tetragonal SrAu₂IrSi in I-4m2 | ML-r2SCAN | formation enthalpy with spin-orbit coupling: -0.52 eV atom⁻¹
orthorhombic Tm₃Zn₂Al₂ in Cmmm | ML-r2SCAN | ħω of the lowest plasmon: 13.8 eV